Estimated by a model fitted to DFT

Fm-3m TiC(100) on P4/nmm PbClF(001) was studied in ML-estimated r2SCAN+rVV10 (remark: this method failed a lab check: work of separation), where its work of separation equals 0.35 J/m².

Within ML-estimated r2SCAN+rVV10, the V(110)–B-terminated VB<sub>2</sub>(0001) interface (remark: this method has passed no lab check, and failed one on pairs that react) is found to have a work of separation of 6.68 J/m².

Within ML-estimated r2SCAN+rVV10, I-42d CuAlSe<sub>2</sub>(110) on P6<sub>3</sub>mc PbI<sub>2</sub>(0001) [4H polytype] is found to have a work of separation of 0.2 J/m².

Within ML-estimated r2SCAN+rVV10, P6<sub>3</sub>/mmc MoS<sub>2</sub>(0001) on P-4m2 AlGaAs<sub>2</sub>(112) [zincblende (110)] is found to have a work of separation of 0.26 J/m².

P6<sub>3</sub>/mmc CuS(0001) on P-3m1 MgAl<sub>2</sub>C<sub>2</sub>(0001) was studied in ML-estimated r2SCAN+rVV10 (remark: this method failed a lab check: work of separation), where its work of separation equals 1.35 J/m².

Fm-3m Ac(111) on P6<sub>3</sub>mc MoN(10-10) was studied in ML-estimated r2SCAN+rVV10, where its work of separation equals 2.65 J/m².

P6<sub>3</sub>/mmc Ru(0001) on R-3m NiBr<sub>2</sub>(0001) was studied in ML-estimated r2SCAN+rVV10 (remark: this method failed a lab check: work of separation), where its work of separation equals 0.47 J/m².

Within ML-estimated r2SCAN+rVV10, the Ba(110)–LiGaO<sub>2</sub>(100) interface (remark: this method failed a lab check: a work of adhesion's change between two substrates) is found to have a work of separation of 2.27 J/m².

Within ML-estimated r2SCAN+rVV10, Fd-3m ZrMo<sub>2</sub>(100) on I4/mmm MoSi<sub>2</sub>(110) is found to have a work of separation of 4.03 J/m².

Within ML-estimated r2SCAN+rVV10, I4/mmm Pt2Si(112) on Fm-3m Li3Sb(110) (remark: this method failed a lab check: work of separation) is found to have a work of separation of 1.85 J/m².

Within ML-estimated r2SCAN+rVV10, R-3m RbLaO<sub>2</sub>(0001) on Pnnm Bi<sub>2</sub>O<sub>2</sub>S(110) is found to have a work of separation of 0.61 J/m².

Im-3m W(110) on I4<sub>1</sub>/amd MoB(001) was studied in ML-estimated r2SCAN+rVV10, where its work of separation equals 6.01 J/m².

P6<sub>3</sub>/mmc Lu(10-11) on C2 Ni<sub>5</sub>Ge<sub>3</sub>(110) was studied in ML-estimated r2SCAN+rVV10, where its work of separation equals 3.8 J/m².

Pm-3m HfIr<sub>3</sub>(110) on Pbam Y<sub>4</sub>C<sub>5</sub>(100) was studied in ML-estimated r2SCAN+rVV10, where its work of separation equals 3.37 J/m².

Within ML-estimated r2SCAN+rVV10, Fm-3m Ag(100) on Im-3m Nb(110) is found to have a work of separation of 2.82 J/m².

Within ML-estimated r2SCAN+rVV10, P63/mcm Nb5N6(10-10) on P21/m Nb2Se3(10-1) is found to have a work of separation of 1.63 J/m².

Within ML-estimated r2SCAN+rVV10, Imma BaAg2(112) on Pm-3m YbIn(110) is found to have a work of separation of 1.44 J/m².

Within ML-estimated r2SCAN+rVV10, P6<sub>2</sub>22 NbGe<sub>2</sub>(10-10) on I4/mmm Pt<sub>2</sub>Si(101) is found to have a work of separation of 2.77 J/m².

Within ML-estimated r2SCAN+rVV10, P6<sub>3</sub>/mmc Be(10-10) on P6<sub>3</sub>/mmc Pt<sub>2</sub>Si<sub>3</sub>(10-10) is found to have a work of separation of 2.44 J/m².

Within ML-estimated r2SCAN+rVV10, the Ce(111)–NbN(001) interface (remark: this method has passed no lab check, and failed one on pairs that react) is found to have a work of separation of 2.56 J/m².

the Sr(001)–TiAl-terminated Ti<sub>3</sub>AlC(001) interface was studied in ML-estimated r2SCAN+rVV10 (remark: this method has passed no lab check, and failed one on pairs that react), where its work of separation equals 1.32 J/m².

Fm-3m Cu(100) on Pm-3m SrMg(111) was studied in ML-estimated r2SCAN+rVV10, where its work of separation equals 2.11 J/m².

Within ML-estimated r2SCAN+rVV10, C2/m NbSb<sub>2</sub>(20-1) on Fm-3m Cs<sub>2</sub>SnCl<sub>6</sub>(100) (remark: this method failed a lab check: work of separation) is found to have a work of separation of 0.21 J/m².

Within ML-estimated r2SCAN+rVV10, Pm-3m HoHg(110) on F-43m YPtSb(110) (remark: this method failed a lab check: work of separation) is found to have a work of separation of 2.11 J/m².